These calculated values have been blurred a little, so none is exact

approximate HSE06 predicts that B on Be's site next to F on O's site in wurtzite BeO (remark: B_Be–F_O(-3) can rearrange into a lower defect; B_Be–F_O(-4) can rearrange into a lower defect; B_Be–F_O(-4) may not be converged; B_Be–F_O can rearrange into a lower defect) has a -3/-4 level, VBM-referenced of 8.8 eV.
approximate HSE06 gives a missing Si atom in HfSiO4 (I41/amd) (remark: v_Si(-4) may not be converged; v_Si can rearrange into a lower defect) a ε(-1/-4) above the valence band maximum of 2.89 eV.
approximate HSE06 predicts that a complex of substitutional Al on the Y site and Si at a site normally held by Y at nearest-neighbour separation in cubic Y2O3 (Ia-3) (remark: the host may rearrange around Al_Y–Si_Y(+3)) has a +3/+2 thermodynamic level (from VBM) of 0.01 eV.
approximate HSE06 predicts that substitutional Li on the Ga sublattice beside Fe in place of one Ga atom in wurtzite GaN has a ε(-1/-2) referenced to the valence band edge of 1.55 eV.
approximate HSE06 gives Hf occupying one Al site in the first coordination shell of a vacant Al site in rhombohedral perovskite LaAlO3 (remark: the host may rearrange around Hf_Al–v_Al(+2); the host may rearrange around Hf_Al–v_Al(+1)) a +2/+1 charge-state transition energy above the VBM of 0.99 eV.
approximate HSE06 predicts that nitrogen in place of one carbon atom paired with a Si_C substitution in 4H-SiC has a ε(+1/-1) above the valence band maximum of 3.35 eV.
approximate HSE06 predicts that a nearest-neighbor pair of Hf at a Si site and C replacing a Si atom in β-Si3N4 has a transition level above valence band (-2/-3) of 4.85 eV.
approximate HSE06 predicts that a complex of Au on the Si site and interstitial C in silicon (remark: Au_Si–C_i(-1) can rearrange into a lower defect; Au_Si–C_i can rearrange into a lower defect) has a 0/-1 level, VBM-referenced of 0.6 eV.